an orthorhombic P2O5(100)/cubic PbTiO3(110) junction was studied in ML-r2SCAN+rVV10 (remark: this method failed a lab check), where its work of separation (WoS) equals 0.83 J/m².

a cubic Nb3Al2C(100)/orthorhombic HfSi(210) junction, coincidence cell 4 was studied in ML-r2SCAN+rVV10 (remark: this method failed a lab check), where its work of separation (WoS) equals 3.27 J/m².

Within ML-r2SCAN+rVV10, a tetragonal In(101)/cubic InP(110) junction (remark: this method failed a lab check) is found to have a work of separation (WoS) of 0.83 J/m².

Within ML-r2SCAN+rVV10, a cubic MgO(100)/orthorhombic RuGa2(001) junction (remark: this method failed a lab check) is found to have a work of separation (WoS) of 0.76 J/m².

Within ML-r2SCAN+rVV10, I-42m Cu2ZnSiTe4(001) on Fm-3m BaO(100) (remark: this method failed a lab check) is found to have a work of separation (WoS) of 0.78 J/m².

Fd-3m ZrMo2(110) on Fm-3m NaCl(100), fit 2 was studied in ML-r2SCAN+rVV10 (remark: this method failed a lab check), where its work of separation (WoS) equals 0.67 J/m².

Within ML-r2SCAN+rVV10, a tetragonal WSi2(101)/orthorhombic Pt2Ge3(100) junction (remark: this method failed a lab check) is found to have a work of separation (WoS) of 2.78 J/m².

a cubic InP(110)/monoclinic Te2O5(100) junction, coincidence cell 2 was studied in ML-r2SCAN+rVV10 (remark: this method failed a lab check), where its work of separation (WoS) equals 1.61 J/m².

Within ML-r2SCAN+rVV10, a hexagonal Pd2Si(0001)/orthorhombic ZnGeN2(010) junction (remark: this method failed a lab check) is found to have a work of separation (WoS) of 2.24 J/m².

Pmn21 WTe2(001) on P42/mnm SnO2(100) was studied in ML-r2SCAN+rVV10 (remark: this method failed a lab check), where its work of separation (WoS) equals 0.34 J/m².

a cubic Co2MnSi(111)/cubic YMg(110) junction was studied in ML-r2SCAN+rVV10 (remark: this method failed a lab check), where its work of separation (WoS) equals 3.42 J/m².

Within ML-r2SCAN+rVV10, a tetragonal InGaAs2(001) [zincblende (100)]/tetragonal RbAlF4(001) junction (remark: this method failed a lab check) is found to have a work of separation (WoS) of 0.22 J/m².